ThSbNSe<sub>2</sub> (102) [#129]; ML-DFT-r2SCAN; surface energy: 0.5 J/m2